Estimated by a model fitted to DFT

estimated r2SCAN+rVV10 gives a NdGa2(10-11)/Sr(0001) stack an ideal work of separation of 1.52 J/m².

estimated r2SCAN+rVV10 gives a VH2(110)/CuGaS2(101) stack (remark: this method failed a lab check: work of separation) an ideal work of separation of 1.31 J/m².

estimated r2SCAN+rVV10 predicts that the V(110)/IrSi(011) (MnP type) interface (remark: this method has passed no lab check, and failed one on pairs that react) has an ideal work of separation of 4.64 J/m².

estimated r2SCAN+rVV10 predicts that the Ru(0001)/Ti-ended Ti2AlC(0001) (211 MAX type) interface (remark: this method has passed no lab check, and failed one on pairs that react) has an ideal work of separation of 5.64 J/m².